Machine-learning estimates for real and hypothetical materials.

## amorphous Fe-B-Nb-La (21 at.% B, 11 at.% Nb and 5 at.% La, balance Fe)
ML-r2SCAN results
remark: a learned potential made the glass
formation energy E_f: 0.04 eV atom⁻¹

## amorphous Hf62Ti18Lu11Al9 oxide
ML-r2SCAN+rVV10 results
remark: a learned potential made the glass
formation energy E_f: -3.63 eV atom⁻¹

## amorphous Al25.1Mg24.1O29N21.8
ML-r2SCAN+rVV10 results
remark: a learned potential made the glass
formation energy E_f: -2.19 eV atom⁻¹

## amorphous Si-Ca-O (cation ratio Si:Ca = 83:17)
ML-r2SCAN+rVV10 results
remark: a learned potential made the glass
formation energy E_f: -3.04 eV atom⁻¹

## amorphous Ni-B-Cu (8 at.% B and 8 at.% Cu, balance Ni)
ML-r2SCAN results
remark: a learned potential made the glass
formation energy E_f: 0.10 eV atom⁻¹

## amorphous P-B-In (16 at.% B and 16 at.% In, balance P)
ML-r2SCAN results
remark: a learned potential made the glass
formation energy E_f: -0.14 eV atom⁻¹

## amorphous Co-B-Cr (6 at.% B and 4 at.% Cr, balance Co)
ML-r2SCAN results
remark: a learned potential made the glass
formation energy E_f: 0.12 eV atom⁻¹

## amorphous H85Hf15 oxide
ML-r2SCAN+rVV10 results
remark: a learned potential made the glass
formation energy E_f: -2.08 eV atom⁻¹

## amorphous (Ti0.71Si0.21Hf0.08)O2
ML-r2SCAN+rVV10 results
remark: a learned potential made the glass
formation energy E_f: -3.25 eV atom⁻¹

## amorphous Te-Sb-Se (13 at.% Sb and 9 at.% Se, balance Te)
ML-r2SCAN+rVV10 results
remark: a learned potential made the glass
formation energy E_f: 0.07 eV atom⁻¹

## amorphous Sn14Ge7Si79
ML-r2SCAN+rVV10 results
remark: a learned potential made the glass
formation energy E_f: 0.20 eV atom⁻¹

## amorphous Si29.1W8.7O18N44.2
ML-r2SCAN+rVV10 results
remark: a learned potential made the glass
formation energy E_f: -1.43 eV atom⁻¹